Compound	Space group	Theory	Result
CrTi5F24	P-1, triclinic	ML-r2SCAN+rVV10	elastic modulus 67 GPa
BaSr3Au	Pm-3m, cubic	ML-DFT (r2SCAN)	bulk modulus −V(∂P/∂V) 19 GPa